Estimates for ideal, clean interfaces

trigonal SiO2 (10-10) covered by TaTe2 (20-1) was studied in ML-estimated r2SCAN+rVV10 (remark: this method failed a lab check: work of separation), where its work of separation W_sep equals 0.47 J/m^2.

Within ML-estimated r2SCAN+rVV10, VTc (110) covered by NbTe2 (20-1) is found to have a work of separation W_sep of 1.96 J/m^2.

BaF2 (111) covered by NiTiO3 (0001) was studied in ML-estimated r2SCAN+rVV10, where its work of separation W_sep equals 0.92 J/m^2.

YPt3 (100) covered by IrGe (001) was studied in ML-estimated r2SCAN+rVV10, where its work of separation W_sep equals 3.4 J/m^2.

ZnSiN2 (010) covered by Fe2B (001) was studied in ML-estimated r2SCAN+rVV10 (remark: this method failed a lab check: work of separation), where its work of separation W_sep equals 3.19 J/m^2.

Within ML-estimated r2SCAN+rVV10, AlAsO4 (10-12) covered by CoGa (110) (remark: this method failed a lab check: work of separation) is found to have a work of separation W_sep of 1.93 J/m^2.

Within ML-estimated r2SCAN+rVV10, CdP2 (010) covered by α-W (100) (remark: this method failed a lab check: work of separation) is found to have a work of separation W_sep of 3.18 J/m^2.

Within ML-estimated r2SCAN+rVV10, P2/c ScNbO4(110) on Pbca PdS2(001) is found to have a work of separation W_sep of 0.48 J/m^2.